Estimates, from a fitted model

For each compound: ML-estimated transverse sound velocity [km/sec]; ML-estimated Debye temperature [K]
Cu2.71Ag0.29SbSe4: 1.9, 229
FePtO3: 2.9, 404
MnZrB: 4.0, 510
YErNi: 1.7, 203
Cu0.66Au0.34InTe2: 1.7, 180
CdSiAsP: 2.8, 305
Sr2ZnP2: 2.8, 314
TeAlFe2: 2.3, 277
Ba0.92Ni4Sb9.7Sn2.3: 2.4, 252
LuCuSb: 2.3, 274
Rh0.21Ni0.79: 3.0, 425
K7Zn6AgS10: 2.2, 252
Ni2CO4: 3.8, 576
TiFeCo0.25Sb0.98Bi0.02: 3.1, 391
Er6Ga2CuS13: 2.5, 292